Estimates for ideal, clean interfaces

| crystal | functional | W_sep [J/m²] |
|---|---|---|
| TiSi2 (021) (Cmcm) deposited on Nb3Pt (110) (Pm-3n) | surrogate r²SCAN+rVV10 | 4.39 |